Estimated by a model fitted to DFT

{"formula": "anatase titania", "sg": "#141", "case": "vacancy-assisted diffusion of substitutional Y on Ti sites, 5- charge state", "xc": "estimated r2SCAN", "migration barrier [eV]": 2.23}
{"formula": "zinc blende ZnS", "sg": "#216", "case": "W hopping between interstitial positions, 1+ charge state", "xc": "estimated r2SCAN", "migration barrier [eV]": 1.02}
{"formula": "garnet Y3Al5O12", "sg": "#230", "case": "vacancy-assisted diffusion of substitutional Cl on O sites, 3+ charge state", "xc": "ML-predicted r2SCAN", "migration barrier [eV]": 1.83}
{"formula": "rutile germanium oxide", "sg": "#136", "case": "B hopping between interstitial positions, 1- charge state", "xc": "surrogate r2SCAN", "migration barrier [eV]": 1.65}
{"formula": "SnO", "sg": "P4/nmm", "case": "Ta migration by the interstitial mechanism, tetragonal, charge +5", "xc": "ML-estimated HSE06", "migration barrier [eV]": 1.49}
{"formula": "AlN", "sg": "P63mc", "case": "Sb migration by the interstitial mechanism, wurtzite, charge +1", "xc": "estimated r2SCAN", "migration barrier [eV]": 1.59}
{"formula": "wurtzite zinc(II) oxide", "sg": "#186", "case": "Nb hopping between interstitial positions, 3+ charge state", "xc": "ML-estimated r2SCAN", "migration barrier [eV]": 1.18}
{"formula": "zircon-type hafnium orthosilicate", "sg": "#141", "case": "Cu hopping between interstitial positions, neutral charge state", "xc": "ML-r2SCAN", "migration barrier [eV]": 0.15}
{"formula": "SiC", "sg": "P63mc", "case": "S migration by the vacancy mechanism, 4H, on C's site, paired with a vacancy of C, charge -2", "xc": "ML-predicted r2SCAN", "migration barrier [eV]": 4}
{"formula": "Si3N4", "sg": "P63/m", "case": "Te migration by the interstitial mechanism, β-phase, charge 0", "xc": "ML-estimated HSE06", "migration barrier [eV]": 0.24}
{"formula": "diamond-cubic germanium", "sg": "#227", "case": "vacancy-assisted diffusion of substitutional Fe on Ge sites, 2- charge state", "xc": "surrogate r2SCAN", "migration barrier [eV]": 1.16}
{"formula": "Al2O3", "sg": "R-3c", "case": "Ba migration by the vacancy mechanism, corundum, on Al's site, paired with a vacancy of Al, charge -4", "xc": "ML-estimated r2SCAN", "migration barrier [eV]": 2.91}
{"formula": "InGaAs2", "sg": "P-4m2", "case": "Y migration by the interstitial mechanism, ordered zinc-blende, charge +3", "xc": "estimated r2SCAN", "migration barrier [eV]": 1.38}
{"formula": "polar orthorhombic hafnium dioxide", "sg": "#29", "case": "vanadium hopping between interstitial positions, 1+ charge state", "xc": "ML-estimated HSE06", "migration barrier [eV]": 2.43}
{"formula": "AlAs", "sg": "F-43m", "case": "Sn migration by the interstitial mechanism, zinc-blende, charge +4", "xc": "ML-HSE06", "migration barrier [eV]": 2.24}
{"formula": "rock salt titanium mononitride", "sg": "#225", "case": "vacancy-assisted diffusion of substitutional Te on N sites", "xc": "ML-estimated r2SCAN", "migration barrier [eV]": 4.13}
{"formula": "HfZrO4", "sg": "Pc", "case": "Mn migration by the interstitial mechanism, ordered ferroelectric, charge +2", "xc": "ML-predicted r2SCAN", "migration barrier [eV]": 2.43}
{"formula": "zinc blende ZnSe", "sg": "#216", "case": "Ga hopping between interstitial positions, 3+ charge state", "xc": "estimated r2SCAN", "migration barrier [eV]": 1.23}
{"formula": "rhombohedral yttrium oxide fluoride", "sg": "#166", "case": "vacancy-assisted diffusion of substitutional Fe on Y sites, 2- charge state", "xc": "ML-predicted HSE06", "migration barrier [eV]": 2.99}
{"formula": "zinc blende cadmium(II) telluride", "sg": "#216", "case": "W hopping between interstitial positions, 2+ charge state", "xc": "ML-estimated r2SCAN", "migration barrier [eV]": 0.79}
{"formula": "zinc blende gallium(III) arsenide", "sg": "#216", "case": "Sr hopping between interstitial positions, 2+ charge state", "xc": "surrogate r2SCAN", "migration barrier [eV]": 1.45}
{"formula": "Nb", "sg": "Im-3m", "case": "Zn migration by the vacancy mechanism, bcc, on Nb's site, paired with a vacancy of Nb", "xc": "ML-predicted r2SCAN", "migration barrier [eV]": 1.02}
{"formula": "rhombohedral lithium metatantalate", "sg": "#161", "case": "Co hopping between interstitial positions, 2+ charge state", "xc": "surrogate r2SCAN", "migration barrier [eV]": 1.52}
{"formula": "YF3", "sg": "Pnma", "case": "Sn migration by the interstitial mechanism, orthorhombic, charge +2", "xc": "ML-r2SCAN", "migration barrier [eV]": 1.45}
{"formula": "bulk 2H-tungsten disulphide", "sg": "#194", "case": "Re hopping between interstitial positions, 1+ charge state", "xc": "surrogate r2SCAN", "migration barrier [eV]": 1.31}
{"formula": "TiC", "sg": "Fm-3m", "case": "Ru migration by the vacancy mechanism, rock-salt, on Ti's site, paired with a vacancy of Ti", "xc": "ML-predicted r2SCAN", "migration barrier [eV]": 5.1}
{"formula": "ordered crystalline indium gallium zinc oxide", "sg": "#10", "case": "Pt hopping between interstitial positions, neutral charge state", "xc": "ML-estimated r2SCAN", "migration barrier [eV]": 1.29}
{"formula": "zinc blende boron nitride", "sg": "#216", "case": "vacancy-assisted diffusion of substitutional Cl on N sites, 3+ charge state", "xc": "ML-predicted r2SCAN", "migration barrier [eV]": 6.84}
{"formula": "cuprite dicopper oxide", "sg": "#224", "case": "Mn hopping between interstitial positions, 3+ charge state", "xc": "surrogate r2SCAN", "migration barrier [eV]": 0.62}
{"formula": "WC-type tantalum mononitride", "sg": "#187", "case": "vacancy-assisted diffusion of substitutional B on N sites", "xc": "surrogate r2SCAN", "migration barrier [eV]": 4.44}
{"formula": "rutile stannic oxide", "sg": "#136", "case": "K hopping between interstitial positions, 1+ charge state", "xc": "surrogate r2SCAN", "migration barrier [eV]": 0.5}
{"formula": "Y2O3", "sg": "Ia-3", "case": "S migration by the interstitial mechanism, bixbyite, charge 0", "xc": "surrogate r2SCAN", "migration barrier [eV]": 1.37}